Compound & Space group & System & Theory & Remark & Result \\
\hline
glassy Si–Zr–Al–O–N (19.4 at.% Si, 15.9 at.% Zr, 3.5 at.% Al, 32.5 at.% O and 28.8 at.% N) & - & - & ML-r2SCAN with HSE06's shift & a learned potential made the glass; this method failed a lab check & estimated Tauc gap 3.65 eV \\
Y3ZnAg2 & P4mm, #99 & - & ML-r²SCAN & - & plasma frequency 3.71 eV \\
TmNi2Ge2 & I4/mmm & (103) surface & ML-r²SCAN & - & adsorption energy of F by r2SCAN -1.76 eV \\
ZrIrPdIn(331) & Fm-3m, #225 & - & ML-RPBE & - & adsorption energy of CO by RPBE -1.47 eV \\
glassy Ta27.1Zr1.7O71.2 & - & - & ML-r2SCAN+rVV10 & a learned potential made the glass & Young's modulus 94 GPa \\
La3Rh3Ga8 & Immm, #71 & - & ML-r²SCAN & - & estimated band gap 0.00 eV \\
InxAl1−xAs (x = 0.125)–GaAs1−xSbx (x = 0.75) heterointerface (substrate: InP(001)) & - & - & ML-HSE06 with spin–orbit coupling & this method failed a lab check & hole barrier from the first layer into the second -1.02 eV \\
Sr2AcInSe5 & Cmc2_1, #36 & - & ML-r2SCAN+rVV10 & - & estimated band gap 1.64 eV \\
tetragonal V8N(100)/hexagonal BeO(10-10) contact & - & - & ML-r2SCAN+rVV10 with HSE06 band edges & this method failed a lab check & electron barrier 4.63 eV \\
YbYN2 & I-4m2 & (213) surface & ML-r²SCAN & - & work function 2.90 eV \\
hexagonal BN(0001)/monoclinic Nb2O5(100) & - & - & ML-r2SCAN+rVV10 with HSE06 band edges & - & valence offset (film less substrate) 2.17 eV \\
CuTe (copper monotelluride) & P3m1, #156 & - & ML-r²SCAN & - & plasma frequency 5.10 eV \\